# A fitted model's guesses for materials that may not exist

Crystal & Space group & Functional & R at λ = 650 nm [%] \\
\hline
trigonal Y2In19Pd24Au5 & P3m1, #156 & ML-DFT (r2SCAN) & 63 \\
orthorhombic TiNbNi2B2 & Amm2, #38 & ML-DFT (r2SCAN) & 56 \\